These calculated values have been blurred a little, so none is exact.

For As migration by the interstitial mechanism in HfZrO4 (Pc, ordered ferroelectric, charge -1), we find the approximate r2SCAN two-dimensional migration barrier ΔE$_{m}$ in the (0 1 0) plane (upper limit) to be about 1.6 eV.
The 3D migration energy E$_{m}$ (upper bound) obtained with approximate r2SCAN for Au migration by the interstitial mechanism in GeO2 (P42/mnm, rutile, charge +1) is 1.5 eV.
The value we adopt for the approximate r2SCAN 3D migration energy E$_{m}$ (upper bound) of interstitial K diffusion in YOF (R$\bar{3}$m, rhombohedral, singly positive) is 3.7 eV.
With the approximate r2SCAN functional, the 3D migration energy E$_{m}$ (upper bound) for vacancy-mediated Ta diffusion on the Ti sublattice in TiO$_{2}$ (P4$_{2}$/mnm, rutile, triply negative) works out to about 2.8 eV.
With approximate r2SCAN, the two-dimensional migration barrier ΔE$_{m}$ in the (1 0 0) plane (upper limit) for Zr migration by the interstitial mechanism in Al2O3 (C2/m, θ-phase, charge +2) is 2.11 eV.
Density functional theory with approximate r2SCAN puts the 3D migration energy E$_{m}$ (upper bound) for interstitial Ti diffusion in ZrO$_{2}$ (P2$_{1}$/c, monoclinic, net charge +4) at about 2.26 eV.
For the 3D migration energy E$_{m}$ (upper bound) for Si migration by the interstitial mechanism in Al2O3 (C2/m, θ-phase, charge +4) (remark: In r2SCAN a form with the displaced host atom further from the guest, or the host further rearranged, lies up to 0.2 eV below the lowest compact form), the approximate r2SCAN value is about 2.1 eV.
Result for interstitial Mn diffusion in GeO$_{2}$ (P3$_{1}$21, α-quartz, doubly positive, unpaired electrons: 5), approximate r2SCAN level, 3D migration energy E$_{m}$ (upper bound): 1.4 eV.
